formula & symmetry & case & theory & frequency below which heat is carried (50%) [cm-1] \\
\hline
Ag2O7SeU & Ama2 & evaluated at temperature T = 300 K & ML-r²SCAN & 44.4 \\
NiO4Ta & I41md & evaluated at temperature T = 300 K & ML-r²SCAN+U & 66.4 \\
Mn2O6Rh & C2/m & evaluated at temperature T = 300 K & ML-r²SCAN+U+rVV10 & 121 \\
BaIrO6Ti & P312 & evaluated at temperature T = 300 K & ML-r²SCAN & 50.7 \\
BaCoO7P2 & P-1 & evaluated at temperature T = 300 K & ML-r²SCAN+U & 49.1 \\
Hg2O12Pt2Se3Te & Cmmm & evaluated at temperature T = 300 K & ML-r²SCAN & 35.6 \\
Ca3EuRhO6 & R-3c & at 300 K & ML-r²SCAN & 70.2 \\
LiPO3 & R-3 & at 300 K & ML-r²SCAN & 99 \\
Cr5CsO8 & C2/m & evaluated at temperature T = 300 K & ML-r²SCAN & 98 \\
GaGe3P2 & C2/m & evaluated at temperature T = 300 K & ML-r²SCAN+rVV10 & 54.2 \\
Ba3O11Tb2Y2 & P-1 & evaluated at temperature T = 300 K & ML-r²SCAN & 56.6 \\
Cu3GaO6 & Cmmm & at 300 K & ML-r²SCAN & 73.2 \\
Ca2N5NbW & Cmc21 & evaluated at temperature T = 300 K & ML-r²SCAN & 71.5 \\
CaMgMnSe3 & Pnma & evaluated at temperature T = 300 K & ML-r²SCAN+rVV10 & 44.8 \\
Fe2S5 & Cc & at 300 K & ML-r²SCAN+rVV10 & 117 \\
Be6Na2O31Sb6Sc6 & P3m1 & evaluated at temperature T = 300 K & ML-r²SCAN & 64.6 \\
BiLa3O6 & Cmc21 & evaluated at temperature T = 300 K & ML-r²SCAN & 37.7 \\
ordered CdTe0.75Se0.25 & P-1 & evaluated at temperature T = 300 K & ML-r²SCAN+rVV10 & 19.6 \\
Ca6HfO8 & Iba2 & evaluated at temperature T = 300 K & ML-r²SCAN & 66.1 \\
ErHKO10P3 & P-1 & evaluated at temperature T = 300 K & ML-r²SCAN & 45.1 \\
Ga2Se5 & I4/m & at 300 K & ML-r²SCAN+rVV10 & 39.3 \\
CoGe2O6 & C2/m & at 300 K & ML-r²SCAN+U+rVV10 & 113 \\
NiUO4 & Cmmm & at 300 K & ML-r²SCAN & 73.3 \\
Zn3In4Te9 & C2 & at 300 K & ML-r²SCAN+rVV10 & 26.4 \\
Cd5Co10O8S12 & Fd-3m & evaluated at temperature T = 300 K & ML-r²SCAN & 47.7 \\
AlGaO4Sn & P4122 & evaluated at temperature T = 300 K & ML-r²SCAN & 49.5 \\
AlCu2InTe4 & I-42m & evaluated at temperature T = 300 K & ML-r²SCAN+rVV10 & 30.9 \\
K6O7Zr2 & P21/c & evaluated at temperature T = 300 K & ML-r²SCAN & 42.3 \\
Li3O6Sc & Cmmm & evaluated at temperature T = 300 K & ML-r²SCAN & 104 \\
AcCl4La3O4 & Pmm2 & evaluated at temperature T = 300 K & ML-r²SCAN & 58.3 \\
TaOCl3 & C2/m & at 300 K & ML-r²SCAN+rVV10 & 95 \\
sodium manganese orthosilicate (Na2MnSiO4) & Pc & evaluated at temperature T = 300 K & ML-r²SCAN+U & 55.5 \\